# Surrogate-model predictions for real and hypothetical materials

Calculations on Ti3Nb6Fe5Bi6Ru (space group I-4m2) with ML-r2SCAN meta-GGA yield a spin polarisation of the current of 5 %.
With ML-r2SCAN meta-GGA, we obtain for Ba2Pt3AuSn4 (space group P-4m2) a real part of the relative permittivity at 633 nm of -8.5.
Calculations on CdZn2S3 (space group P1) (at 300 K) with ML-r2SCAN+rVV10 yield a lattice thermal conductivity along the c axis of 9.8 W m-1 K-1.
With ML-r2SCAN meta-GGA, we obtain for PrCu2Ge2 (space group I4/mmm) (remark: 4f moments left out) a volume magnetization μ_0M of 0.026 T.
With ML-r2SCAN+U shifted to the HSE06 gap, we obtain for Cd2VF4 (space group I41/amd) a direct absorption onset at α = 1 μm⁻¹ of 2.04 eV.
Calculations on NiRuCoGe (space group R-3m) with ML-r2SCAN meta-GGA yield a 550 nm reflectance of 54.6 %.
With ML-r2SCAN+SOC, we obtain for Li3BiCl6 (space group C2) a spin splitting ΔE_VB of 9.35 meV.
Calculations on ScLa3O6 (space group P21/c) with ML-r2SCAN meta-GGA yield an E_coh per atom of 7.01 eV/atom.
With ML-r2SCAN+rVV10, we obtain for KHSO5·H2O (space group C2/c) a VB1–VB2 splitting of 0.001 eV.
With ML-r2SCAN+rVV10 shifted to the HSE06 gap, we obtain for BaZrCdTe3S2 (space group Pna21) a refractive index along the c axis at 589 nm of 3.50.
With ML-r2SCAN+rVV10 shifted to the HSE06 gap, we obtain for Ag2As2Al2S3Cl8 (space group P-62c) a direct absorption onset at α = 1 μm⁻¹ of 3.36 eV.
Calculations on LiBi4PdAu (space group R-3m) with ML-r2SCAN+rVV10 yield a Pugh's ratio B/G of 4.54.